Sr2InGa3H16 (space group Pmn21) by ML-r²SCAN shifted to the HSE06 gap -> index of refraction n for 589 nm light 1.90
SrB5O7F3 (space group Cmc21) by ML-r²SCAN shifted to the HSE06 gap + SOC -> index of refraction n for 589 nm light 1.52
LaCeY6SeO14 (space group P-1) by ML-r²SCAN shifted to the HSE06 gap -> index of refraction n for 589 nm light 1.97
KAlTlTe4Mo (space group I4/mcm) by ML-r²SCAN shifted to the HSE06 gap + SOC -> index of refraction n for 589 nm light 3.52